Machine-learning estimates, not calculations

## BeS(110)/GaSb(110) stack
estimated r²SCAN+rVV10 results
work of separation: 0.21 J/m²

## Fd-3m Ge(100) on Pnma SrHfO3(001)
estimated r²SCAN+rVV10 results
work of separation: 1.29 J/m²

## Cmcm SrSn(001) on P6/mmm ZrB2(11-20)
estimated r²SCAN+rVV10 results
work of separation: 1.76 J/m²

## PdGa(110)/YbPd(110) stack
estimated r²SCAN+rVV10 results
work of separation: 2.89 J/m²

## P63/mmc Ti2AlN(10-10) on Pnma Pt2Ge3(100)
estimated r²SCAN+rVV10 results
work of separation: 2.33 J/m²

## LaH2(111)/AgCuS(100) stack
estimated r²SCAN+rVV10 results
remark: this method failed a lab check: work of separation
work of separation: 1.59 J/m²

## LaRu2(100)/Cu3NbS4(100) stack
estimated r²SCAN+rVV10 results
remark: this method failed a lab check: work of separation
work of separation: 2.34 J/m²

## Ni(001) on Mo-ended SrMoO3(001) (cubic perovskite structure)
estimated r²SCAN+rVV10 results
remark: this method has passed no lab check, and failed one on pairs that react
work of separation: 2.75 J/m²

## Cr(110) on Si-ended La2SiO5(010) (X1 oxyorthosilicate structure)
estimated r²SCAN+rVV10 results
remark: this method failed a lab check: a work of adhesion's change between two substrates
work of separation: 1.16 J/m²

## fcc Co(110)/NiAs(10-10) stack
estimated r²SCAN+rVV10 results
work of separation: 3.08 J/m²

## R-3m NaInS2(10-14) on Cc Cu2GeS3(010)
estimated r²SCAN+rVV10 results
work of separation: 0.55 J/m²

## HfB12(111)/NiSb(0001) stack
estimated r²SCAN+rVV10 results
work of separation: 4.07 J/m²

## In(101)/Sb2Te(0001) stack
estimated r²SCAN+rVV10 results
work of separation: 0.5 J/m²

## MoP(0001)/SrSnO3(001) stack
estimated r²SCAN+rVV10 results
remark: this method failed a lab check: work of separation
work of separation: 3.15 J/m²

## CsN3(112)/LaP(100) stack
estimated r²SCAN+rVV10 results
work of separation: 0.55 J/m²

## interface between Ru(0001) and orthorhombic perovskite-structured SrHfO3(001)
estimated r²SCAN+rVV10 results
remark: this method failed a lab check: a work of adhesion's change between two substrates
work of separation: 1.61 J/m²